Estimates from a network trained on simulations for possibly hypothetical materials (not first-principles results):

compound & space group & method & remark & result \\
\hline
potassium hexabromoniobate(IV) & #14 & ML-HSE06 & - & estimated band-gap energy 1.32 eV \\
Ti35Mn5C36N4 & #1 & ML-r2SCAN & - & estimated band-gap energy 0.00 eV \\
F-43m GaAs(111)B on Pnma BaBr2(001), fit 2 & - & ML-r2SCAN+rVV10 with HSE06 band edges & - & valence band step from the substrate to the film 2.54 eV \\
Sc3In4 & Cmmm & ML-r2SCAN & - & estimated band-gap energy 0.00 eV \\
HfMnGaFe4Te7 & #164 & ML-r2SCAN+rVV10 & - & bulk elastic modulus 39.0 GPa \\
C8H14O12Ca & #2 & ML-r2SCAN+rVV10 & - & valence-band hole effective mass 8.9 m0 \\
Pm-3m YMg(110) on Fm-3m BaSe(100) & - & ML-r2SCAN+rVV10 & this method failed a lab check & work of separation 0.72 J/m² \\
amorphous SiO2/HfO2 with an oxide layer of 50% Bi and 50% Tc & - & ML-r2SCAN & a learned potential made the glass; this method failed a lab check; the HfO2 is largely crystalline & change in threshold voltage -0.451 V \\
amorphous W33Sb14Sn20S33 & - & ML-r2SCAN+rVV10 & a learned potential made the glass & energy of formation ΔEf -0.13 eV/atom \\
La4AuPt3 & #25 & ML-r2SCAN & - & formation energy from the elements -1.17 eV/atom \\
SrO(100) [Fm-3m]/GaSe(0001) [P63/mmc] interface & - & ML-r2SCAN+rVV10 with HSE06 band edges & - & valence band step from the substrate to the film 0.35 eV \\
Zn7CdGa12Sb12Te8 & #147 & ML-r2SCAN+rVV10 & - & estimated band-gap energy 0.49 eV \\